Machine-learning estimates for possibly hypothetical materials.

crystal	space group	functional	remark	result
amorphous B75Mo25 oxide	-	ML-r²SCAN+rVV10	a learned potential made the glass	modulus of elasticity in tension 35 GPa
Ba2GeSe4	P2_1/m	ML-r²SCAN+rVV10	-	mh* 0.7 m0
P-6m2 WN(0001) on R-3m Y2C(0001)	-	ML-r²SCAN+rVV10	this method failed a lab check	W_sep 4.7 J m⁻²
Pb(001) on YPO4(100) (zircon structure)	-	ML-r²SCAN+rVV10 with HSE06 band edges	-	Schottky barrier Φn 3.3 eV
glassy Ge-As-Se-S (21 at.% As, 19 at.% Se and 18 at.% S, balance Ge)	-	ML-r²SCAN with HSE06's shift	a learned potential made the glass; this method failed a lab check	predicted Tauc gap 0.8 eV
ordered Mg0.6Hg0.4Te	I-4m2	ML-HSE06	-	predicted Eg 1.5 eV
copper cobalt aluminum oxide (CuCoAlO4)	P4_1	ML-r²SCAN+U	-	predicted Eg 1.0 eV
intermetallic Pd4Pt3Sn	C2/m	ML-r2SCAN	-	predicted Eg 0.0 eV
In2CdGeN4(110) slab	I-42m	ML-r²SCAN+rVV10	-	surface energy σ 1.9 J m⁻²
Ga2ZnSiP4	Pmc2_1	ML-r2SCAN	-	εs 11
amorphous Si61In28Zr11 oxynitride with 14% N	-	ML-r²SCAN+rVV10	a learned potential made the glass	formation energy -2.5 eV atom⁻¹
Ti4VHf3	Pmmm	ML-r2SCAN	-	free-carrier plasma frequency 2.6 eV